Calculated results with some random noise added

compound & space group & case & method & remark & result \\
\hline
rocksalt tantalum monocarbide & - & diffusion of carbon-site oxygen via carbon vacancies & approximate r2SCAN & - & 3D migration energy barrier E_m 2.82 eV \\
4H-carborundum & P6₃mc & Mg_Si–Al_Si pair & approximate HSE06 & at or just beyond a band edge in HSE06 & (0/+1) thermodynamic transition level above the valence band edge -0.37 eV \\
alpha-aluminium oxide & - & Y_Al–C_Al pair & approximate HSE06 & C_Al–Y_Al(-4) has rearranged away from the named sites; the host may rearrange around C_Al–Y_Al(-4); the host may rearrange around C_Al(-3) & E_bind for C_Al⁻³ + Y_Al⁰ + e⁻ → (C_Al-Y_Al)⁻⁴ (energy cost of separating the pair) 2.38 eV \\
m-hafnium dioxide & - & Ta_Hf–Si_Hf pair & approximate HSE06 & some electrons of Si_Hf–Ta_Hf(-2) may be the host's own; some electrons of Si_Hf–Ta_Hf(-3) may be the host's own & (-3/-2) thermodynamic transition level above the valence band edge 5.51 eV \\